crystal  symmetry  theory  ionization energy [eV]
tetragonal ZnIn2SiN4(102) slab  I-42m  ML-r2SCAN  5.23
monoclinic BNi2O6F·2H2O(100) slab  C2/m  ML-r2SCAN+rVV10  6.48
orthorhombic MgZn2Te2S(110) slab  Cmc2_1  ML-r2SCAN+rVV10  5.97
tetragonal Na2Be3S6(001) slab  P-4m2  ML-r2SCAN+rVV10  2.98